Values estimated by a neural network for known or invented materials (not calculations)

crystal & space group & theory & bulk modulus [GPa] \\
\hline
Zr4NbN2 & R-3 & ML-r2SCAN meta-GGA & 167 \\